Approximate values: calculated results with some random noise added.

For reference, the approximate r2SCAN meta-GGA migration barrier height along [0 1 0] for diffusion of the Sr_{Zr}-V_{Zr} complex in monoclinic ZrO2 (q=-6) (remark: The guest and the vacancy have formal charges of one sign, so they may repel, and be kept together only by the definition) is about 3.1 eV.
With approximate PBE0, the binding energy of the complex for C_{O}^+2 + S_{O}^+1 ⇌ (C_{O}–S_{O})^+3 (> 0 is attractive) for carbon replacing oxygen neighboring sulfur replacing oxygen in alpha-quartz SiO2 (No. 154) (remark: C_O–S_O(+3) may not be converged) is about 0.69 eV.
Using approximate r2SCAN meta-GGA, we find that the segregation energy per defect for a (11-23) grain boundary in ruthenium with interstitial sulfur at both site 2 and site 3 is about -2.7 eV.
Property: dopant segregation energy (interface minus Si bulk); system: aluminum occupying Ge or Si lattice sites at the interface of Si0.75Ge0.25 on (001)-oriented silicon (0.84×10¹⁴ atoms/cm²) (remark: the alloy is an ordered stand-in); approximate r2SCAN meta-GGA value: about -0.15 eV.
Checked the approximate r2SCAN meta-GGA Ea for diffusion for diffusion of the Cr_{Pt}-V_{Pt} complex in fcc Pt (remark: In r2SCAN the guest polarises the host, so that the supercell has 14 Bohr magnetons at the lowest form, and 8 at the saddle) and got about 2.12 eV.
Here the binding energy of the complex for B_{Al}^0 + Zr_{Al}^0 ⇌ (B_{Al}–Zr_{Al})^0 (> 0 is attractive) for boron replacing aluminum neighboring zirconium replacing aluminum in 2H-AlN is given by approximate HSE06 hybrid DFT as 0.9 eV.
Within the approximate HSE06 hybrid DFT approximation, the metastable (0/+1) level's depth below the conduction band minimum for C on P's site next to a vacancy of P in zinc-blende InP (F-43m) takes the value 1.11 eV.
The value we adopt for the approximate HSE06 hybrid DFT binding energy of the complex for neutral defects (> 0 is attractive) of F on N's site next to Fe on Ga's site in wurtzite GaN (P63mc) is about 1.3 eV.
The approximate r2SCAN (VASP, relaxed, spin orbit: False) value of the E_seg relative to the bulk for a-Ti0.62Si0.38/Si contact sample #2 with Si-site Sn in the film (site #11, neighbors 6 × Ti, 2 × Si) is 0.3 eV.
In the case of titanium diffusing interstitially in bixbyite Y2O3 (q=+2, unpaired electrons: 2), the migration barrier in all three dimensions from approximate r2SCAN meta-GGA is about 1.51 eV.
